Estimated by a model fitted to DFT

Q: What does estimated r²SCAN+rVV10 give for Pm-3m ScPt3(100) on I4/mmm K2MgH4(001) (remark: this method failed a lab check: work of separation)?
A: The work of separation is 1.3 J/m².

Q: What does estimated r²SCAN+rVV10 give for a V(100) [Im-3m]/K2MgH4(001) [I4/mmm] stack (remark: this method failed a lab check: work of separation)?
A: The work of separation is 0.4 J/m².

Q: What does estimated r²SCAN+rVV10 give for a NbGe2(10-10) [P6_222]/LaSn3(100) [Pm-3m] stack?
A: The work of separation is 2 J/m².

Q: What does estimated r²SCAN+rVV10 give for Pm-3m CuAu3(111) on Pmc21 AlGaN2(100) [wurtzite (11-20)] (remark: this method failed a lab check: work of separation)?
A: The work of separation is 1.6 J/m².

Q: What does estimated r²SCAN+rVV10 give for a TaNi2(110) [I4/mmm]/DyH2(110) [Fm-3m] stack?
A: The work of separation is 2.5 J/m².

Task: estimate the estimated r²SCAN+rVV10 result for a Pt(111) [Fm-3m]/NaBr(100) [Fm-3m] stack (remark: this method failed a lab check: work of separation).
Answer: work of separation 0.7 J/m²

Task: estimate the estimated r²SCAN+rVV10 result for I4/mmm Ca4Sb2O(001) on P42/ncm AuBr(001).
Answer: work of separation 0.3 J/m²

Q: What does estimated r²SCAN+rVV10 give for a CoSn2(101) [I4/mcm]/YNbO4(010) [C2/c] stack (remark: this method failed a lab check: work of separation)?
A: The work of separation is 0.4 J/m².